We used a machine-learned model to estimate what the named method would give for every value below; these are not calculations or measurements. Some random noise has been added.

In this work, the relaxed film-substrate work of separation for La(111) on HfC(001) with O impurities at 1.0e15 cm⁻² where the two meet (remark: this method has passed no lab check, and failed one on pairs that react) at the ML-estimated r2SCAN+rVV10 level is 1.8 J m-2.
For the relaxed work of separation (impurity left on the energetically preferred surface) for the Nb(110)-on-Ti-terminated Ti5Si3(0001) interface carrying 1.2e15 atoms/cm² of Cl (remark: this method has passed no lab check, and failed one on pairs that react), the ML-estimated r2SCAN+rVV10 value is about 1.9 J m-2.
Applied to CuZn(110)/ZrN(001) with 9.5e14 atoms/cm² of H between film and substrate (remark: not checked against measurements), ML-estimated DFT-r2SCAN gives the impurity-modified work of separation as about 0.81 J m-2.
Estimated relaxed interfacial work of separation for the Rh(111)/IrO2(101) junction incorporating H at a coverage of 1/2 ML (remark: not checked against measurements) (ML-estimated DFT-r2SCAN): 1.8 J m-2.
Going by ML-estimated DFT-r2SCAN, the relaxed work of separation (impurity left on the energetically preferred surface) for a layer of Ti(0001) on a substrate of ScN(001) with a sheet density of 4.0e14 F atoms per cm² sandwiched between them (remark: not checked against measurements) should be 2.3 J m-2.
Method: ML-estimated r2SCAN+rVV10; property: relaxed interfacial work of separation; structure: ZnAl2O4(001) covered first with an amount of S equivalent to 1/4 ML and then with Sn(100) (remark: this method failed a lab check: a work of adhesion's change between two substrates); value: 1.0 J m-2.
Question: For Au(111) deposited over S at 3/4 monolayer coverage on KCl(001) (remark: this method failed a lab check: a work of adhesion's change between two substrates), what is the separation energy per unit area (after relaxation, impurity kept on the side that minimizes the energy) in ML-estimated r2SCAN+rVV10? Answer: 0.4 J m-2.
For the Ni(001)/SrO(001) junction incorporating S at a coverage of 0.78 ML (remark: not checked against measurements), the relaxed work of separation (impurity left on the energetically preferred surface) at the ML-estimated DFT-r2SCAN level of theory is 0.5 J m-2.
